Surrogate-model predictions

Q: What does surrogate r2SCAN+rVV10 give for Cr$_{2}$AlC (0001) on a Ti$_{3}$AlC (100) substrate?
A: The work per unit area to separate the interface into two free surfaces is 4.73 J/m^2.

Task: estimate the surrogate r2SCAN+rVV10 result for Mo$_{2}$N (001) on a Ti$_{3}$AlC (100) substrate.
Answer: work per unit area to separate the interface into two free surfaces 5.09 J/m^2

Task: estimate the surrogate r2SCAN+rVV10 result for P4/mmm Ba2Nb5O9(001) on Fddd SrN6(001) (remark: this method failed a lab check: work of separation).
Answer: work per unit area to separate the interface into two free surfaces 1.05 J/m^2

Q: What does surrogate r2SCAN+rVV10 give for YB$_{4}$ (001) on a Hf (10$\bar{1}$0) substrate?
A: The work per unit area to separate the interface into two free surfaces is 5.42 J/m^2.

Q: What does surrogate r2SCAN+rVV10 give for Ti$_{3}$O (10$\bar{1}$0) on a Ni (100) substrate?
A: The work per unit area to separate the interface into two free surfaces is 4.77 J/m^2.

Q: What does surrogate r2SCAN+rVV10 give for HoHg (110) on a Zr$_{2}$InN (0001) substrate?
A: The work per unit area to separate the interface into two free surfaces is 2.8 J/m^2.

Task: estimate the surrogate r2SCAN+rVV10 result for Ti-terminated 211 MAX-type Ti$_{2}$SC (0001) covered by Ca (111) (remark: this method has passed no lab check, and failed one on pairs that react).
Answer: reversible work per unit area to separate the interface into two free surfaces 2.06 J/m^2

Q: What does surrogate r2SCAN+rVV10 give for V$_{3}$Sn (100) on a TiAl$_{3}$ (001) substrate?
A: The work per unit area to separate the interface into two free surfaces is 3.24 J/m^2.

Q: What does surrogate r2SCAN+rVV10 give for SrHg (110) on a Cu$_{3}$VSe$_{4}$ (110) substrate (remark: this method failed a lab check: work of separation)?
A: The work per unit area to separate the interface into two free surfaces is 1.52 J/m^2.

Task: estimate the surrogate r2SCAN+rVV10 result for YGe (111) on an AlN (11$\bar{2}$0) substrate (remark: this method failed a lab check: work of separation).
Answer: work per unit area to separate the interface into two free surfaces 1.49 J/m^2

Task: estimate the surrogate r2SCAN+rVV10 result for CoGa (110) on an YB$_{4}$ (110) substrate.
Answer: work per unit area to separate the interface into two free surfaces 3.29 J/m^2

Q: What does surrogate r2SCAN+rVV10 give for MgF$_{2}$ (100) on a Ca$_{2}$Si (100) substrate?
A: The work per unit area to separate the interface into two free surfaces is 0.64 J/m^2.